Rough figures, taken from calculations and perturbed at random

When a complex of Ti on the Si site and a Si antisite on the C site in 4H-silicon carbide is calculated with approximate HSE06 hybrid DFT, the binding energy (positive if they attract) (Si_C(+1) + Ti_Si(0) + 2 h⁺ → Si_C–Ti_Si(+3)) is 1 eV.